However they are worded, all statements below give machine-learned estimates of the named method's results, not calculations or measurements. Some random noise has been added.

Applied to Zn at an interstitial site paired with a C atom occupying a Ge lattice site in zinc blende GeSi (ordered alloy phase), estimated HSE06 gives the complex binding energy (positive if bound) for neutral pair from neutral constituents as 1.0 eV.
Method: estimated HSE06; property: sequential binding energy (energy with which the preformed neutral cluster holds one further neutral interstitial); structure: a vacancy whose nearest neighbours include two Ga in diamond-cubic Ge (Fd-3m) after capturing an interstitial Cr atom; value: 2.69 eV.
For the film-substrate work of separation (including relaxation, with the impurity remaining on the surface where it is more stable) of the Pt(111)/WO3(001) boundary decorated with S at a dose of 1.2e15 cm^-2 (remark: not checked against measurements), estimated r²SCAN yields about 0.07 J/m^2.
Going by estimated HSE06, the Eb for neutral defects (positive = bound) for Bi_{Si}–P_{Si} in zinc blende SiC should be 1.28 eV.
Question: For an interstitial Zn atom paired with an interstitial Ru atom in wurtzite gallium nitride (P6_3mc, No. 186), what is the E_bind (neutral pair from neutral constituents, positive if bound) in estimated HSE06? Answer: about 1.2 eV.
Evaluating the energy of segregation (dopant at the optimal interface site minus dopant in the semiconductor) for In on a host lattice site located at the Ge(001)/YSn3 (relaxed from COD 4343790) boundary (remark: an idealized interface) with estimated r²SCAN gives about -1.3 eV.
Evaluating the separation energy per unit area (after relaxation, impurity kept on the side that minimizes the energy) for LiTaO3(10-10) coated with Au(111), with H at a dose of 4.3e14 cm^-2 at the boundary (remark: this method failed a lab check: a work of adhesion's change between two substrates) with estimated r2SCAN+rVV10 gives about 0.46 J/m^2.
For the relaxed work of separation (cost per unit area of detaching the film, with the impurity on the more favourable face) for SrO(001) coated with Ni(001), with Cl at 3.8 atoms per nm² at the boundary (remark: not checked against measurements), the estimated r²SCAN value is 0.06 J/m^2.
The estimated r²SCAN value of the work of separation after relaxation for Mo(110) on tetragonal zirconia-structured HfO2(101) with 10.4 O atoms per square nanometre trapped beneath the film (remark: not checked against measurements) is 1.0 J/m^2.
For Be on a host lattice site at the interface of SiGe3(001) with an overlayer of a-SiO2 (remark: an idealized interface; a learned potential made the glass), the solute segregation energy (energy with the dopant at its preferred interface site less that with it in the semiconductor) expected from estimated r²SCAN is -0.7 eV.
The predicted binding energy of the complex (neutral defects, > 0 is attractive) for Li_i–S_i in Cu2O (cuprous oxide) (Pn-3m, #224), using estimated HSE06, is 2.7 eV.
Within estimated r²SCAN, the relaxed separation work for Pt(111) on InTaO4(-111) with 4.9e14 O atoms per square centimetre trapped beneath the film (remark: not checked against measurements) comes to about 0.52 J/m^2.
Q: What is the estimated r²SCAN dopant segregation energy for Al occupying one Si site placed at the WP2 (relaxed from COD 1537273)-on-Si(111) interface (remark: an idealized interface)? A: about -1.7 eV.
Estimated HSE06 puts the interstitial binding energy (relative to the existing neutral cluster and a distant neutral interstitial, positive if bound) for the B interstitial attached to a cluster of one Al substituted next to a vacancy in diamond-cubic Ge (Fd-3m) at 4.6 eV.
Applied to Fe on Zr's site next to interstitial Pt in ZrSiO4 (I41/amd), estimated HSE06 gives the E_bind (neutral defects, positive means attraction) as 7.4 eV.
Using estimated r2SCAN+rVV10, we find that the interfacial work of separation for Ga(010) in contact with CoSi(001) across an interface containing F at a coverage of 1.38 ML (remark: this method has passed no lab check, and failed one on pairs that react) is about 1.36 J/m^2.
The value we adopt for the estimated HSE06 binding energy (positive if they attract) (between neutral defects) of C incorporated on the P sublattice adjacent to B incorporated on the Ga sublattice in GaP is -0.3 eV.
